The numbers that follow are not calculations or measurements: all are machine-learned estimates of what the specified method would give. Some random noise has been added.

Estimated binding energy (positive if they attract) (between neutral defects) for a pair made of substitutional hafnium and a molybdenum interstitial defect in germanium (ML-hybrid DFT (HSE06)): 2.21 eV.
As for a dopant-vacancy complex of composition Sb2Te2V in diamond cubic Si (Fd-3m), the total neutral-cluster binding energy with ML-hybrid DFT (HSE06) comes out at 8.87 eV.
When the complex formed by a zinc-for-germanium substitution and a strontium-for-silicon substitution in zinc blende SiGe (ordered alloy) is treated with ML-hybrid DFT (HSE06), the complex binding energy for neutral defects (energy released on pairing) is about 1.6 eV.
For the sequential binding energy (energy with which the preformed neutral cluster holds one further neutral interstitial) for one S atom in an interstitial position trapped by a cluster of four C substituted next to a vacancy in Si, the ML-hybrid DFT (HSE06) value is 2.8 eV.
Going by ML-hybrid DFT (HSE06), the binding energy of the complex (positive means attraction) for neutral pair from neutral constituents for a Nb_Ge-Cl_Ge pair in germanium should be 2.26 eV.
Density functional theory with ML-hybrid DFT (HSE06) puts the binding energy of the complex for neutral pair from neutral constituents (> 0 is attractive) for the Zn-B pair (Zn_i–B_Ge) in germanium at about 1.2 eV.
For reference, the ML-hybrid DFT (HSE06) capture energy (drop in energy on adding one neutral interstitial to the neutral cluster) for a single Na interstitial attached to a dopant-vacancy complex of composition Se3V in diamond cubic Si (Fd-3m) is about 2.18 eV.
Evaluating the binding energy (neutral defects, positive if bound) for Fe on Ge's site next to O on Ge's site in diamond-cubic Ge (Fd-3m) with ML-hybrid DFT (HSE06) gives 1.4 eV.
